{"formula": "Cl6MnPt", "sg": "C2, No. 5", "xc": "ML-r2SCAN+U+rVV10 shifted to the HSE06 gap", "Δn(589 nm)": 0.14}
{"formula": "In2Na2Te3", "sg": "C2/m, No. 12", "xc": "ML-r2SCAN+rVV10 shifted to the HSE06 gap", "Δn(589 nm)": 0.4}
{"formula": "Al2PbS2Se2", "sg": "Cccm, No. 66", "xc": "ML-r2SCAN+rVV10 shifted to the HSE06 gap", "Δn(589 nm)": 0.12}
{"formula": "BiCa2N3Sr", "sg": "I-42m, No. 121", "xc": "ML-r2SCAN shifted to the HSE06 gap", "Δn(589 nm)": 0.6}